## Cd5Te2SeO2 (I-4)
ML-HSE06 results
estimated energy gap: 0.81 eV

## freieslebenite (AgPbSbS3)
ML-G0W0 with spin-orbit coupling results
estimated energy gap: 1.65 eV

## RbK2Sn2Cl7 (Imm2)
ML-HSE06 results
estimated energy gap: 2.31 eV

## Nb32Ge15B (Pmmm)
ML-HSE06 results
estimated energy gap: 0.00 eV